* MoO₂(101̄) [P2₁/c] on a PbZrO₃(001) [Pbam] substrate: ML-r2SCAN+rVV10 (remark: this method failed a lab check) work of separation 1.3 J/m²
* amorphous SiO₂/HfO₂ with a mixed-oxide dipole layer (50% Ce, 50% Ta): ML-r²SCAN (remark: a learned potential made the glass; this method failed a lab check; the HfO2 is largely crystalline) threshold shift -0.44 V
* La₂O₂Te(101) [I4/mmm] covered by RbYS₂(101̄1) [R3̄m]: ML-r2SCAN+rVV10 with HSE06 band edges valence offset (film less substrate) -1.8 eV
* CaLa₂Ga₃ in P4/mmm, no. 123: ML-r²SCAN bulk modulus 50 GPa
* Cr₂MgMoO₆ in R3, no. 146: ML-r2SCAN+U hole mass 7 m_e
* FrCsPtSb₂ in Cmcm, no. 63, (010) face: ML-r2SCAN+rVV10 ionization energy 2.3 eV
* Cu2ZnSnTe2Se2 in C2, at 300 K: ML-r2SCAN+rVV10 isotopically pure lattice thermal conductivity 7 W/(m K)
* solid solution of tellurium in platinum at a temperature of 600 K: ML-r²SCAN free energy of segregation to grain boundaries -0.8 eV